Machine-learning estimates for known or invented materials (not first-principles results).

ML-r²SCAN shifted to the HSE06 gap run on AgCu2PS4 (I-42m, no. 121) finished: index of refraction n for 589 nm light = 2.93
ML-r²SCAN shifted to the HSE06 gap run on Cs3FeTeAsO8 (P-1, no. 2) finished: index of refraction n for 589 nm light = 1.76